ML-r2SCAN gives Ca2YbSbO6 (#11) (300 K) an isotopically pure κ_ph of 4.0 W m-1 K-1.